Machine-learning estimates for possibly hypothetical materials.

Calculations on LaMg6Zn6Hg3S17 (C2/c, monoclinic) with ML-r2SCAN yield an estimated minimum direct band gap of 0.61 eV.

Calculations on VCrF5 (P-1) with ML-r2SCAN+U yield an estimated minimum direct band gap of 1.08 eV.

Calculations on Cu2AuPSe4 (I-4, tetragonal) with ML-HSE06 yield an estimated minimum direct band gap of 0.70 eV.

Calculations on MgSiSb2 (I-42d) with ML-HSE06 yield an estimated minimum direct band gap of 1.40 eV.

Calculations on C10H11Br3Ge4NiO (P-1, triclinic) with ML-r2SCAN+rVV10 yield an estimated minimum direct band gap of 1.63 eV.

With ML-r2SCAN, we obtain for Na6P2Se11 (P-3m1, trigonal) an estimated minimum direct band gap of 1.60 eV.

Calculations on Rb2Cu2TeS (Ima2, orthorhombic) with ML-r2SCAN yield an estimated minimum direct band gap of 1.73 eV.

With ML-PBE0, we obtain for Sm3WSe6Cl3 (P63/m, hexagonal) (remark: 4f levels left out) an estimated minimum direct band gap of 1.83 eV.